{"compound": "LaAl2C2", "space_group": "P-3m1, No. 164", "method": "ML-DFT-r2SCAN", "plasma energy ħω_p [eV]": 4.3}
{"compound": "FePd2Pt6", "space_group": "P42/mnm", "method": "ML-DFT-r2SCAN", "plasma energy ħω_p [eV]": 5.2}
{"compound": "Ti2Fe3Ni", "space_group": "R-3m", "method": "ML-DFT-r2SCAN", "plasma energy ħω_p [eV]": 3.4}
{"compound": "Co33Ni15AgRh", "space_group": "P-6, No. 174", "method": "ML-DFT-r2SCAN", "plasma energy ħω_p [eV]": 5.0}
{"compound": "Y2Co3Zn2B4", "space_group": "Fmmm", "method": "ML-DFT-r2SCAN", "plasma energy ħω_p [eV]": 3.0}
{"compound": "La8HfAl7Ge8", "space_group": "Pm, No. 6", "method": "ML-DFT-r2SCAN", "plasma energy ħω_p [eV]": 2.1}
{"compound": "ZrRh5As", "space_group": "P4/mmm, No. 123", "method": "ML-DFT-r2SCAN", "plasma energy ħω_p [eV]": 4.8}
{"compound": "Rh7Al3", "space_group": "C2/m", "method": "ML-DFT-r2SCAN", "plasma energy ħω_p [eV]": 3.4}